Estimates, from a fitted model

Columns: ML-estimated fundamental band gap [eV]; ML-estimated compression modulus [GPa]; ML-estimated characteristic Debye temperature [K]; ML-estimated heat of formation [eV/atom]
V₄Na₂O₁₁, 1.22 56 427 -2.39
P21/m CrNbSe1.25S3.75, 0.64 44.7 278 -0.88
BaAu₀.₉₅In₁.₀₅P₂, 0.83 55 241 -0.70
Sc₂S₃O₉, 5.20 18.1 291 -2.26
Cs3Cr2InBr12, 2.15 13.1 124 -1.42
CaS₄In₂Ge₄, 1.39 42.1 258 -0.69
Bi₀.₃B₁.₇Te₃, 0.90 24.5 175 0.02
C2/m Mg3MnAl2O8, 2.71 173 755 -2.98